Values estimated by a neural network for materials that may not exist (not simulated directly)

CoMn₃Pt₂Se₈ (No. 160) was studied in ML-r²SCAN (remark: without LO-TO splitting), where its highest optical phonon frequency at Γ equals 254 cm⁻¹.
Within ML-r2SCAN+rVV10, caesium guanidinate (No. 62) (remark: without LO-TO splitting) is found to have a highest optical phonon frequency at Γ of 3480 cm⁻¹.
Within ML-r²SCAN, IrWO₅ (No. 97) (remark: without LO-TO splitting) is found to have a highest optical phonon frequency at Γ of 908 cm⁻¹.
Ca₃CdO₄ (No. 65) was studied in ML-r2SCANh (remark: without LO-TO splitting), where its highest optical phonon frequency at Γ equals 493 cm⁻¹.
Within ML-r²SCAN, Na3LiZr2O6 (C2/m) (remark: without LO-TO splitting) is found to have a highest optical phonon frequency at Γ of 631 cm⁻¹.
Ti3V2O11 (C2/c) was studied in ML-PBE0 (remark: without LO-TO splitting), where its highest optical phonon frequency at Γ equals 994 cm⁻¹.
Within ML-r2SCANh, Ba2SrBe3S6 (I-42d) (remark: without LO-TO splitting) is found to have a highest optical phonon frequency at Γ of 605 cm⁻¹.
Within ML-r²SCAN, K₃VZnSe₃O₁₄ (No. 148) (remark: without LO-TO splitting) is found to have a highest optical phonon frequency at Γ of 956 cm⁻¹.
MgNb4TlO9 (R-3) was studied in ML-r2SCAN0 (remark: without LO-TO splitting), where its highest optical phonon frequency at Γ equals 782 cm⁻¹.
potassium pentavanadate (No. 157) was studied in ML-r²SCAN (remark: without LO-TO splitting), where its highest optical phonon frequency at Γ equals 1033 cm⁻¹.
AgAu2PS4 (I222) was studied in ML-r2SCAN+rVV10 (remark: without LO-TO splitting), where its highest optical phonon frequency at Γ equals 530 cm⁻¹.
disodium oxide (No. 225) was studied in ML-r²SCAN (remark: without LO-TO splitting), where its highest optical phonon frequency at Γ equals 294 cm⁻¹.